Estimated by a model fitted to DFT

surrogate HSE predicts that the (N$_\text{C}$ + F$_\text{i}$) complex in zinc-blende silicon carbide (remark: shallow levels aren't counted) has a (+2/0) defect level above the top of the valence band of 0.28 eV.
ML-HSE predicts that Ca on Ga's site next to Y on Ga's site in wurtzite GaN (space group P63mc) has a complex binding energy for Ca$_\text{Ga}$′ + Y$_\text{Ga}^{×}$ -> (Ca$_\text{Ga}$-Y$_\text{Ga}$)′ (energy cost of separating the pair) of -0.07 eV.
surrogate HSE gives the (Al$_\text{Si}$ + Bi$_\text{Si}$) complex in c-silicon a complex binding energy for neutral defects (energy cost of separating the pair) of 1.78 eV.
ML-estimated HSE gives C migration by the vacancy mechanism in Al2O3 (space group R-3c) (corundum, on O's site, paired with a vacancy of O, charge +2) a migration barrier of 2.62 eV.